Within ML-r²SCAN, NbRh<sub>3</sub> in contact with α-Ga<sub>2</sub>O<sub>3</sub> (0001) is found to have an interface energy of 1.6 J/m².

TiPdGe on c-BN(001) was studied in ML-r²SCAN, where its interface energy equals 3.3 J/m².

Within ML-r²SCAN, LaOs<sub>2</sub> in contact with Cd<sub>2</sub>SeTe (001) is found to have an interface energy of -1.2 J/m².

Lu5Si3 on 3C-SiC(110) was studied in ML-r²SCAN, where its interface energy equals 2.0 J/m².

YRh<sub>2</sub> in contact with diamond (111) was studied in ML-r²SCAN, where its interface energy equals 3.5 J/m².

La<sub>2</sub>Ni<sub>3</sub> in contact with GaSb (001) was studied in ML-r²SCAN, where its interface energy equals -1.5 J/m².

BePd in contact with ZnO (0001) was studied in ML-r²SCAN, where its interface energy equals -1.9 J/m².

Within ML-r²SCAN, HfZn<sub>2</sub> in contact with ZnO (0001) is found to have an interface energy of -1.7 J/m².

Pd<sub>3</sub>B in contact with O-terminated diamond (001) was studied in ML-r²SCAN, where its interface energy equals -0.8 J/m².

Within ML-r²SCAN, TiCu in contact with Ga<sub>2</sub>AsP (001) is found to have an interface energy of -0.4 J/m².

CaGe in contact with F-terminated diamond (111) was studied in ML-r²SCAN, where its interface energy equals -5.7 J/m².

RuGa on Si(110) was studied in ML-r²SCAN, where its interface energy equals -0.2 J/m².